Surrogate-model predictions

compound	space group	system	functional	remark	result
α-SnO	P4/nmm	O on Sn's site next to Ti on Sn's site	ML-HSE06	-	binding energy (positive if they attract) (O_Sn(0) + Ti_Sn(0) → O_Sn–Ti_Sn(0)) 0.18 eV
wurtzite gallium nitride	-	$\mathrm{Cu_{i}}$-$\mathrm{V_{Ga}}$	surrogate HSE06	-	binding energy (positive if they attract) (v_Ga(-3) + Cu_i(+1) → v_Ga–Cu_i(-2)) 3.99 eV
orthorhombic yttrium fluoride	Pnma	interstitial Au ($\mathrm{Au_{i}}$) diffusion, q = +1	ML-predicted HSE06	-	migration barrier 1.11 eV
α-quartz silica	-	$\mathrm{Nb_{Si}}$-$\mathrm{Ge_{Si}}$	surrogate HSE06	shallow levels aren't counted	transition level above valence band (-1/-2) 7.68 eV
alpha-Al2O3	R-3c	Li on Al's site next to Sr on Al's site	ML-predicted HSE06	shallow levels aren't counted	transition level below conduction band (-2/-3) 5.45 eV
baddeleyite (zirconia)	-	$\mathrm{Y_{Zr}}$-$\mathrm{C_{Zr}}$	ML-predicted HSE06	shallow levels aren't counted	transition level above valence band (-3/-5) 4.97 eV
rutile GeO2	P42/mnm	Ga on O's site next to interstitial H	ML-estimated HSE06	shallow levels aren't counted	transition level above valence band (+2/+1) 1.89 eV
rhombohedral lanthanum aluminate	R$\bar{3}$c	interstitial W ($\mathrm{W_{i}}$) diffusion, q = +1	ML-estimated HSE06	-	migration barrier 1.72 eV
4H-SiC	P63mc	Ti on Si's site next to interstitial Ni	ML-estimated HSE06	-	binding energy (positive if they attract) (between neutral defects) 0.55 eV
zinc-blende gallium arsenide	-	$\mathrm{Li_{i}}$-$\mathrm{Na_{Ga}}$	surrogate HSE06	-	binding energy (positive if they attract) (Na_Ga(-2) + Li_i(+1) → Na_Ga–Li_i(-1)) 0.83 eV
CuAu-I ordered InGaAs$_{2}$	-	$\mathrm{W_{In}}$-$\mathrm{Sn_{In}}$, alloy in an ordered configuration	ML-predicted HSE06	-	binding energy (positive if they attract) (Fermi level at the valence band's top) -0.64 eV
bixbyite indium oxide	-	$\mathrm{P_{O}}$-$\mathrm{Ge_{In}}$	estimated HSE06	shallow levels aren't counted	transition level above valence band (+4/+2) 1.38 eV
2H-molybdenum disulfide	-	$\mathrm{W_{Mo}}$-$\mathrm{Li_{Mo}}$	estimated HSE06	shallow levels aren't counted	transition level above valence band (-1/-2) 0.66 eV
diamond cubic silicon	-	$\mathrm{Fe_{i}}$-$\mathrm{Bi_{Si}}$	ML-HSE06	-	binding energy (positive if they attract) (between neutral defects) 0.09 eV
BN	F-43m	In on B's site next to interstitial Fe	ML-HSE06	shallow levels aren't counted	transition level above valence band (0/-1) 5.18 eV
MgO	Fm-3m	Ga on O's site next to N on O's site	ML-estimated HSE06	shallow levels aren't counted	transition level above valence band (+5/+4) 0.18 eV
fluorite-type calcium fluoride	Fm$\bar{3}$m	interstitial S ($\mathrm{S_{i}}$) diffusion, q = 0	ML-predicted r2SCAN	-	migration barrier 0.64 eV
HZO (HfZrO$_{4}$)	Pc	$\mathrm{In_{Zr}}$-$\mathrm{Br_{O}}$, alloy in an ordered configuration	ML-predicted HSE06	shallow levels aren't counted	transition level above valence band (+3/+2) 0.41 eV
β-gallium oxide	C2/m	interstitial He ($\mathrm{He_{i}}$) diffusion, q = 0	ML-predicted r2SCAN	-	migration barrier 0.38 eV
IGZO (InGaZnO$_{4}$)	P2/m	$\mathrm{Li_{In}}$-$\mathrm{Ge_{Ga}}$, alloy in an ordered configuration	surrogate HSE06	-	binding energy (positive if they attract) (Ge_Ga(+1) + Li_In(-1) → Ge_Ga–Li_In(0)) 0.39 eV
bixbyite yttrium oxide	Ia$\bar{3}$	interstitial S ($\mathrm{S_{i}}$) diffusion, q = -2	ML-predicted r2SCAN	-	migration barrier 1.73 eV
rock-salt zirconium nitride	Fm$\bar{3}$m	diffusion of N-site Al via N vacancies	ML-estimated r2SCAN	-	migration barrier 4.19 eV
HfSiO4	I41/amd	Mg on Si's site next to N on O's site	ML-HSE06	-	binding energy (positive if they attract) (Mg_Si(-1) + N_O(0) → Mg_Si–N_O(-1)) 1.52 eV
cubic scandium oxide	-	$\mathrm{Be_{i}}$-$\mathrm{Sb_{Sc}}$	estimated HSE06	-	binding energy (positive if they attract) (Sb_Sc(-2) + Be_i(0) → Sb_Sc–Be_i(-2)) 1.2 eV
β-silicon nitride	P6$_{3}$/m	$\mathrm{Mn_{i}}$-$\mathrm{Li_{i}}$	surrogate HSE06	shallow levels aren't counted	transition level above valence band (+2/+1) 2.35 eV
rock-salt tantalum carbide	Fm$\bar{3}$m	diffusion of C-site Au via C vacancies	ML-r2SCAN	-	migration barrier 3.9 eV
monoclinic HfO2	P21/c	vacancy of O next to interstitial Hf	estimated HSE06	-	binding energy (positive if they attract) (v_O(0) + Hf_i(0) → v_O–Hf_i(0)) 2.12 eV
2H-aluminum nitride	-	$\mathrm{O_{N}}$-$\mathrm{Lu_{Al}}$	ML-predicted HSE06	-	binding energy (positive if they attract) (Lu_Al(0) + O_N(+1) → Lu_Al–O_N(+1)) 0.47 eV
BeO	P63mc	P migration by the interstitial mechanism, wurtzite, charge +1	surrogate HSE06	-	migration barrier 1.49 eV
wurtzite ZnO	P63mc	vacancy of O next to interstitial F	ML-HSE06	shallow levels aren't counted	transition level above valence band (+1/-1) 2.29 eV
anatase titanium dioxide	-	$\mathrm{Mn_{i}}$-$\mathrm{V_{Ti}}$	ML-HSE06	shallow levels aren't counted	transition level below conduction band (+2/+1) 2.43 eV
zinc-blende ZnS	F$\bar{4}$3m	diffusion of S-site F via S vacancies, q = +3	ML-predicted r2SCAN	-	migration barrier 1.6 eV